yttrium palladium phosphide YPd₈P₂ in C2/m by ML-r2SCAN -> Drude plasma energy ħΩ_p 3.64 eV
intermetallic La₂AuAl₇ in P4mm by ML-r2SCAN -> Drude plasma energy ħΩ_p 2.70 eV
molybdenum zinc phosphide MoZnP in Pnma by ML-r2SCAN -> Drude plasma energy ħΩ_p 3.24 eV
intermetallic La₂CsAl in P3̄m1 by ML-r2SCAN -> Drude plasma energy ħΩ_p 2.08 eV
intermetallic Mg₂ZrCo in P4mm by ML-r2SCAN -> Drude plasma energy ħΩ_p 3.60 eV
intermetallic Sc₂RhAl in Fm3̄m by ML-r2SCAN -> r2SCAN plasma frequency 4.12 eV
intermetallic Ba₈MgSn₂ in P4₂/mcm by ML-r2SCAN -> Drude plasma energy ħΩ_p 1.43 eV
intermetallic Lu₃PdAu₃ in C2/m by ML-r2SCAN -> Drude plasma energy ħΩ_p 3.37 eV
zirconium nickel silicide Zr₃NiSi₃ in P6̄m2 by ML-r2SCAN -> Drude plasma energy ħΩ_p 2.73 eV
cobalt nickel phosphide CoNiP in Amm2 by ML-r2SCAN -> Drude plasma energy ħΩ_p 2.09 eV
intermetallic Ta₅Cr₄Ru in P4/mmm by ML-r2SCAN -> Drude plasma energy ħΩ_p 4.80 eV
Ac5Cu3Si4Ag2Au6 in I4/mmm by ML-r2SCAN -> Drude plasma energy ħΩ_p 3.45 eV
Y₃Mg₃RhIrCu in P6̄ by ML-r2SCAN -> Drude plasma energy ħΩ_p 3.22 eV
niobium vanadium carbide NbV₃C₂ in Imma by ML-r2SCAN -> Drude plasma energy ħΩ_p 3.73 eV
intermetallic TaPt₁₅Bi₄ in P4/mmm by ML-r2SCAN -> Drude plasma energy ħΩ_p 2.76 eV
Gd₅Hf₁₀Sb₃As₂Se₈ in P31m by ML-r²SCAN+rVV10 -> Drude plasma energy ħΩ_p 2.58 eV